Estimated by a model fitted to DFT

Calculations on the Ba_Si substitutional defect in the first coordination shell of one Ti atom in place of a host Si atom in HfSiO4 (space group I41/amd) with ML-HSE06 yield an energy lowering upon pairing, Ba_Si(+2) + Ti_Si(0) → Ba_Si–Ti_Si(+2) of 0.44 eV.
Calculations on O occupying one In site next to one Si atom in place of a host In atom in bixbyite In2O3 with ML-estimated HSE06 yield a binding energy (positive if they attract) (O_In(+2) + Si_In(+1) + h⁺ → O_In–Si_In(+4)) of 0.63 eV.
Calculations on the nearest-neighbour configuration of the H_i defect and a single Ta atom replacing Ga in cubic GaAs with surrogate HSE06 yield a binding energy for Ta_Ga(0) + H_i(+1) → Ta_Ga–H_i(+1) of 1.05 eV.
Calculations on substitutional Sn on the Si site next to the K_i defect in c-Si with ML-predicted HSE06 yield a binding energy (positive if they attract) (Sn_Si(0) + K_i(+1) → Sn_Si–K_i(+1)) of 0.1 eV.
Calculations on the C_Al-Y_Al complex in wurtzite AlN (space group P63mc) with estimated HSE06 yield a binding energy of the -2 complex of 1.03 eV.
Calculations on the 1NN complex of interstitial Ga with one F atom in place of a host O atom in β-Ga2O3 with ML-predicted HSE06 yield a binding energy of the neutral pair of 0.32 eV.
Calculations on a complex of Mg on the B site and a Mg atom occupying a B site in cubic BAs (space group F-43m) with estimated HSE06 yield a reaction energy gain for Mg_B(-1) + Mg_B(-1) → Mg_B–Mg_B(-2) of -0.53 eV.
Calculations on S substituting for O and Nb on the Ti sublattice side by side in anatase TiO2 with ML-predicted HSE06 yield a neutral-state association energy of -0.12 eV.
With estimated HSE06, we obtain for one Be atom in place of a host Sn atom with the Cu-on-Sn substitution as its nearest neighbour in alpha-SnO a binding energy (positive if they attract) (between neutral defects) of 0.34 eV.
With estimated HSE06, we obtain for the first-neighbour pair formed by In at a site normally held by Al and substitutional Ca on the Al site in α-Al2O3 a reaction energy gain for Ca_Al(-1) + In_Al(0) → Ca_Al–In_Al(-1) of 0.05 eV.
With surrogate HSE06, we obtain for Cl substituting for O paired with substitutional Be on the Zr site at nearest-neighbour distance in m-ZrO2 a binding energy for all-neutral constituents of 5.44 eV.
Calculations on Al on the C site next to P replacing a Si atom in 3C-SiC with ML-predicted HSE06 yield a binding energy (positive if they attract) (Fermi level at mid-gap) of 1.18 eV.
Calculations on C occupying one N site as a nearest neighbour of the Nb-on-Ga substitution in wurtzite GaN (space group P63mc) with ML-predicted HSE06 yield a binding energy (positive if they attract) (C_N(-1) + Nb_Ga(+1) → C_N–Nb_Ga(0)) of 0.81 eV.
With surrogate HSE06, we obtain for the first-neighbour pair formed by Na at a site normally held by Zn and C occupying one O site in wurtzite ZnO (space group P63mc) a binding energy (positive if they attract) (C_O(+1) + Na_Zn(-1) → C_O–Na_Zn(0)) of 1.04 eV.
Calculations on the Cl-on-S substitution and substitutional Mn on the Mo site side by side in bulk 2H-MoS2 with ML-estimated HSE06 yield a binding energy of the complex formed via Cl_S(+1) + Mn_Mo(-1) → Cl_S–Mn_Mo(0) of 0.88 eV.
Calculations on yttrium on the indium site beside aluminum on the zinc site in InGaZnO4 (space group P2/m) (an ordered alloy) with ML-estimated HSE06 yield a neutral binding energy of 0.05 eV.
Calculations on Sc on Si's site next to interstitial O in α-quartz SiO2 with surrogate HSE06 yield a charge-conserving binding energy for Sc_Si(0) + O_i(0) → Sc_Si–O_i(0) of 1.89 eV.
Calculations on a complex of a Ca atom occupying a Ge site and substitutional F on the O sublattice in α-quartz GeO2 (space group P3121) with ML-HSE06 yield a binding energy at E_F = the host's own trapped hole's level of 0.58 eV.
Calculations on the W_Zn-Y_Zn pair in zinc-blende ZnS with estimated HSE06 yield a binding energy (positive if they attract) (W_Zn(-2) + Y_Zn(+1) → W_Zn–Y_Zn(-1)) of 1.04 eV.
With ML-HSE06, we obtain for the nearest-neighbour pair of N at a site normally held by O and the Lu_Hf substitutional defect in monoclinic HfO2 a binding energy (positive if they attract) (Lu_Hf(-1) + N_O(+2) → Lu_Hf–N_O(+1)) of 0.68 eV.
With surrogate HSE06, we obtain for a complex of Mg at an O site and Ti in place of one Mg atom in rock-salt MgO a binding energy when E_F lies at mid-gap of 0.26 eV.
Calculations on P on the N sublattice with the Ga-on-N substitution as its nearest neighbour in β-Si3N4 (space group P63/m) with estimated HSE06 yield a binding energy of the pair in charge state -1 of 0.53 eV.
With ML-predicted HSE06, we obtain for a nearest-neighbor pair of a Li_i interstitial and Mo at a W site in 2H-WSe2 an energy released by the reaction Mo_W(0) + Li_i(+1) → Mo_W–Li_i(+1) of -0.12 eV.
With ML-predicted HSE06, we obtain for a complex of carbon at a phosphorus site and interstitial manganese in zinc-blende InP a pair binding energy for a Fermi level at the valence band's top of 1.08 eV.
With ML-estimated HSE06, we obtain for the S_As substitutional defect paired with a single N atom replacing As at nearest-neighbour distance in CuAu-I ordered InGaAs2 (an ordered alloy) an energy gain upon N_As(0) + S_As(+1) → N_As–S_As(+1) of 0.01 eV.
With surrogate HSE06, we obtain for a complex of a vacant O site and a single Cu interstitial at nearest-neighbour separation in cubic Y2O3 (space group Ia-3) a reaction energy gain for v_O(0) + Cu_i(+1) → v_O–Cu_i(+1) of 1.18 eV.
With ML-estimated HSE06, we obtain for a nearest-neighbor pair of phosphorus on the oxygen site and niobium in place of one silicon atom in orthorhombic Si2N2O a binding energy (positive if they attract) (Fermi level at the valence band's top) of -0.09 eV.
With estimated HSE06, we obtain for a vacancy left by a missing O atom and substitutional W on the Cu site side by side in cuprite Cu2O a binding energy in the neutral charge state of 0.26 eV.
With surrogate HSE06, we obtain for B on Al's site next to a vacancy of As in zinc-blende AlAs an energy lowering upon pairing, B_Al(0) + v_As(+1) → B_Al–v_As(+1) of 0.31 eV.
Calculations on substitutional F on the C site with P on the C sublattice as its nearest neighbour in C (space group Fd-3m) with ML-estimated HSE06 yield a complex binding energy for total charge +2 of 0.18 eV.
Calculations on a single Ag atom replacing Si and the Ga-on-Si substitution on neighbouring sites in SiGe, ordered as zinc blende (the real alloy is random) with ML-estimated HSE06 yield a binding energy (positive if they attract) (Fermi level at the valence band's top) of 0.28 eV.
With ML-HSE06, we obtain for a Cu atom at an interstitial site next to a Fe interstitial in α-Ge a binding energy (positive if they attract) (Fermi level at mid-gap) of 0.14 eV.